Formula & Symmetry & Case & Functional & Remark & Result \\
\hline
Ba$_2$Al$_2$Si$_3$ & No. 12 & (001)-oriented surface & ML-DFT (r2SCAN) & - & adsorption energy of F by r2SCAN -2.26 eV \\
film of Be(0001) on Pt$_2$Si(100) & - & - & ML-r²SCAN+rVV10 & this method failed a lab check & work of separation 3.17 J/m² \\
HgAl$_4$Te$_7$ & No. 1 & - & ML-HSEsol & - & estimated band gap 1.98 eV \\
film of Ir(111) on YAlO$_3$(010) & - & - & ML-r²SCAN+rVV10 with HSE06 band edges & - & electron barrier 4.37 eV \\